Surrogate-model predictions

{"formula": "wurtzite GaN", "case": "N vacancy adjacent to substitutional Si on the Ga site", "xc": "ML-predicted HSE06", "charge-neutral pair binding energy [eV]": 0.3}